Q: What does ML-DFT (r2SCAN) give for trigonal ordered La5In4.5Ga1.5Ge10AuSe3 in P3, no. 143?
A: The average elastic wave velocity v_m is 2.54 km s⁻¹.

Q: What does ML-DFT (r2SCAN) give for tetragonal NiRu4ZnIn2 in P4/mmm, no. 123?
A: The average elastic wave velocity v_m is 3.06 km s⁻¹.

Q: What does ML-DFT (r2SCAN) give for cubic Tm4Rh7C6 in Im-3m, no. 229?
A: The average elastic wave velocity v_m is 3.21 km s⁻¹.

Task: estimate the ML-DFT (r2SCAN) result for orthorhombic Sr2SnGe2 in Cmmm, no. 65.
Answer: average elastic wave velocity v_m 2.57 km s⁻¹

Task: estimate the ML-DFT (r2SCAN) result for hexagonal Th6MnTl2 in P-62m, no. 189.
Answer: average elastic wave velocity v_m 1.69 km s⁻¹

Q: What does ML-DFT (r2SCAN) give for monoclinic Y5Li2Au5 in C2/m, no. 12?
A: The average elastic wave velocity v_m is 1.76 km s⁻¹.

Task: estimate the ML-DFT (r2SCAN) result for triclinic GaZr4N2P in P1, no. 1.
Answer: average elastic wave velocity v_m 4.34 km s⁻¹

Q: What does ML-DFT (r2SCAN) give for rhombohedral BaLaZr8Al10 in R-3, no. 148?
A: The average elastic wave velocity v_m is 3.42 km s⁻¹.